Machine-learning estimates for materials that may not exist (not simulated directly)

Calculations on the Cu(100)/single-layer SnS2 contact with ML-r2SCAN+rVV10 yield a unrelaxed work of separation of 3.89 J/m². Calculations on the Sb(01-12)/single-layer GaSe contact with ML-r2SCAN+rVV10 yield a unrelaxed work of separation of 0.29 J/m². Calculations on monolayer Bi2Te3 on Pt(110) with ML-r2SCAN+rVV10 yield a unrelaxed work of separation of 2.72 J/m². With ML-r2SCAN+rVV10, we obtain for monolayer WSSe (Se side down) on Au(110) a unrelaxed work of separation of 0.73 J/m². With ML-r2SCAN+rVV10, we obtain for the Ga(010)/single-layer SnS2 contact a unrelaxed work of separation of 5.67 J/m². With ML-r2SCAN+rVV10, we obtain for the VTe2/single-layer MoSSe (S side down) contact a unrelaxed work of separation of 0.30 J/m². Calculations on monolayer ZrNCl on HfSiS with ML-r2SCAN+rVV10 yield a unrelaxed work of separation of 0.24 J/m². With ML-r2SCAN+rVV10, we obtain for monolayer ZrNCl on Pb(111) a unrelaxed work of separation of 0.33 J/m².